Machine-learning estimates for materials that may not exist (not simulated directly):

Within ML-r²SCAN, the lithium gallium arsenide Li3GaAs3 (C2/m, #12) is found to have an ε_2 at 1.25 eV excluding the intraband (Drude) term of 4.83. As2Se5 (I4/m) (at 300 K) was studied in ML-r2SCAN+rVV10, where its C_V/V equals 1.40 MJ/(m³ K). Within ML-r2SCAN shifted to the HSE06 gap, C6H8CuIN2 (P2_1/c, #14) is found to have a birefringence at a wavelength of 589 nm of 0.33. The (110) surface plane of H2HgI4 (I-4, #82) was studied in ML-r2SCAN+rVV10, where its estimated surface electronic gap equals 2.18 eV.